Estimates, from a fitted model

Columns: ML-estimated direct band-gap energy [eV]; ML-estimated atomic volume Ω [Å^3]
TlGe5Se8 = 1.87 26.5
NiBi2S4 = 0.96 22.0
Ge0.04Fe0.96S = 1.00 15.88
Cd0.97Cu0.03O (No. 225) = 2.11 12.98
Sn0.9In0.1S = 1.29 24.7
Pb0.9Sr0.1Se = 0.77 29.0
RuSi2 = 1.04 13.81
CeFe2O4 = 1.24 12.56